Surrogate-model predictions

ML-estimated r2SCAN+rVV10 predicts that LiNbO3(11−20) with a Na(110) overlayer (remark: this method failed a lab check: a work of adhesion's change between two substrates) has a work of separation (WoS) of 1 J m-2.
ML-estimated r2SCAN+rVV10 gives the Yb(110) [Fm-3m]/FeRh(110) [Pm-3m] interface a work of interfacial separation of 2.1 J m-2.
ML-estimated r2SCAN+rVV10 gives the Cu2SiS3(010) [Cc]/Cs2SnCl6(110) [Fm-3m] interface a work of interfacial separation of 0.4 J m-2.
ML-estimated r2SCAN+rVV10 gives the HfC(100) [Fm-3m]/HoTe(100) [Fm-3m] interface a work of interfacial separation of 1.1 J m-2.
ML-estimated r2SCAN+rVV10 gives the ZrSiS(001) [P4/nmm]/Pt2B(0001) [P63/mmc] interface a work of interfacial separation of 1.7 J m-2.
ML-estimated r2SCAN+rVV10 gives the ScNi2(111) [Fd-3m]/SrZn2P2(0001) [P-3m1] interface (remark: this method failed a lab check: work of separation) a work of interfacial separation of 2.3 J m-2.
ML-estimated r2SCAN+rVV10 gives the Rh(100) [Fm-3m]/PtSi(101) [Pnma] interface a work of interfacial separation of 4.1 J m-2.
ML-estimated r2SCAN+rVV10 gives the ZnSe2(100) [Pa-3]/As2O5(100) [P212121] interface a work of interfacial separation of 1.3 J m-2.
ML-estimated r2SCAN+rVV10 gives the Ti2GaN(0001) [P63/mmc]/Ba3MgNb2O9(0001) [P-3m1] interface (remark: this method failed a lab check: work of separation) a work of interfacial separation of 1.9 J m-2.
ML-estimated r2SCAN+rVV10 gives the LuRh2(110) [Fd-3m]/Co(0001) [P63/mmc] interface a work of interfacial separation of 3.5 J m-2.
ML-estimated r2SCAN+rVV10 gives the YNi2(111) [Fd-3m]/CuTe(001) [Pmmn] interface a work of interfacial separation of 2 J m-2.
ML-estimated r2SCAN+rVV10 predicts that the NdSb(100) [Fm-3m]/ZrO2(100) [Pca21] interface (remark: this method failed a lab check: work of separation) has a work of interfacial separation of 1.1 J m-2.
ML-estimated r2SCAN+rVV10 gives the TaRuSb(110) [F-43m]/La2Zr2O7(110) [Fd-3m] interface a work of interfacial separation of 1.1 J m-2.
ML-estimated r2SCAN+rVV10 predicts that Fm-3m Li2Te(110) on P-3m1 HfSe2(0001) has a work of interfacial separation of 0.3 J m-2.
ML-estimated r2SCAN+rVV10 gives R-3 Zn2SiO4(11-20) on Pmn21 Cu2MgSiSe4(010) a work of interfacial separation of 0.5 J m-2.
ML-estimated r2SCAN+rVV10 gives the V(110) [Im-3m]/HfO2(10-1) [P21/c] interface (remark: this method failed a lab check: work of separation) a work of interfacial separation of 2.5 J m-2.
ML-estimated r2SCAN+rVV10 gives the Ba2PdF6(100) [Cmce]/NdSe2(100) [P21/c] interface a work of interfacial separation of 1.3 J m-2.
ML-estimated r2SCAN+rVV10 predicts that the NbB(111) [Cmcm]/TiSi2(010) [Cmcm] interface has a work of interfacial separation of 4.4 J m-2.
ML-estimated r2SCAN+rVV10 predicts that SnO2(110) with a K(110) overlayer (remark: this method failed a lab check: a work of adhesion's change between two substrates) has a work of separation (WoS) of 1.5 J m-2.
ML-estimated r2SCAN+rVV10 gives the TaTe2(20-1) [C2/m]/TiRe(100) [Pm-3m] interface a work of interfacial separation of 2 J m-2.
ML-estimated r2SCAN+rVV10 predicts that the Pt3Si(110) [C2/m]/MnIr(101) [P4/mmm] interface has a work of interfacial separation of 4.2 J m-2.
ML-estimated r2SCAN+rVV10 gives the NiF2(100) [P42/mnm]/Ca2Si(001) [Pnma] interface a work of interfacial separation of 1.1 J m-2.
ML-estimated r2SCAN+rVV10 predicts that the Ti2GaN(0001) [P63/mmc]/Hf3Si2(111) [P4/mbm] interface has a work of interfacial separation of 4.3 J m-2.
ML-estimated r2SCAN+rVV10 gives the YH2(111) [Fm-3m]/ThGe(100) [Fm-3m] interface a work of interfacial separation of 1.5 J m-2.